Estimates, from a fitted model

# ML-estimated direct gap [electron volts]; ML-estimated total thermal conductivity [W/(m K)]; ML-estimated polycrystalline Young's modulus [gigapascals]; ML-estimated volume per atom [Å^3]
cesium silver iron chloride, 1.89 0.66 28.4 27.4
TeCu$_{2}$Cl$_{6}$, 2.72 0.77 25.0 24.4
Sn$_{0.9235}$Ge$_{0.0589}$Te (Fm$\bar{3}$m), 0.08 2.58 60 31.4
VSe$_{3}$, 0.68 1.69 51 20.7
AgPd(PSe$_{3}$)$_{2}$, 1.51 1.31 27.5 23.7
Pb$_{2}$BReTe$_{6}$, 0.60 0.75 33.8 29.1
GaS$_{3}$, 3.13 3.12 38.6 22.6
Zn$_{0.94}$Mg$_{0.06}$Se, 2.66 6.8 72 22.9
BaCaMgP2 (Cmc21), 1.91 1.67 77 26.5
Si$_{0.47}$Sn$_{0.53}$S, 2.03 1.73 48.5 22.9
Tl$_{2}$Mo$_{3}$O$_{12}$, 3.42 1.84 51 15.05
CdSe$_{2.7}$O$_{0.3}$, 1.94 0.75 38.4 25.4
Yb3TiNbSi2O13, 3.26 2.51 196 12.03
Al0.81Ga0.19P, 2.53 24.6 125 20.4
Ge$_{0.89}$In$_{0.11}$S, 1.82 1.01 44.5 22.4
KDySe$_{2}$, 3.71 2.72 62 28.7
K3GdGa2O6, 5.17 2.43 81 16.22
Ge$_{0.4}$Sn$_{0.6}$S, 1.38 0.93 48.0 23.0
ordered GeTe$_{0.5}$S$_{0.5}$ (Pnma), 0.97 1.03 41.0 23.9
AgLaI$_{4}$, 3.03 0.422 22.5 38.0
Sn$_{4}$GeAs$_{4}$, 0.50 12.7 80 24.4
I6Rb2Ti, 1.21 0.451 14.9 40.8
YbGdSe$_{3}$, 1.01 1.10 75 25.6
Ca$_{3}$AsP, 1.95 2.38 77 26.6